## hexagonal MoTe<sub>2</sub> in P6<sub>3</sub>/mmc, substitutional vanadium on the Mo site
ML-r2SCAN+rVV10 with HSE06 band edges results
remark: further charges may be stable
transition level above valence band (0/-1): 0.32 eV

## hexagonal Ti<sub>2</sub>W<sub>2</sub>AlC<sub>3</sub>(11-28) in P6<sub>3</sub>/mmc
an ML model of the study of adsorption in HSE06 (starting from r2SCAN's structures) results
adsorption energy of O by HSE06: -1.85 eV